ML-r2SCAN gives the (100) surface of Ni3CoSe4 (P-43m) a surface energy of 0.5 J m-2. ML-r2SCAN predicts that a pair of Co_Mg and Mg_Co antisite defects in ordered Mg$_{0.125}$Zn$_{0.875}$Co$_2$S$_4$ (P$\bar{4}$3m, no. 215) (charge: 0) has a ΔE for site exchange of a nearby atom pair of 0.2 eV.